# Properties predicted by machine learning for known or invented materials (not first-principles results)

K4CeU3S8 (R-3m) was studied in ML-r2SCAN+rVV10, where its predicted band gap equals 0.00 eV.
Within ML-r2SCAN+rVV10, C8H11ClCrN3O5Ta (C2/m) is found to have a valence-band hole effective mass of 19.2 m0.
Within ML-r²SCAN, CsCl-type HoCd is found to have an electrical resistivity at 300 K of 26.1 μΩ cm.
Within ML-r2SCAN with HSE06 band edges, the ZrNi2Si2/Si(110) contact (remark: this method failed a lab check) is found to have a Schottky barrier to the conduction band of 0.49 eV.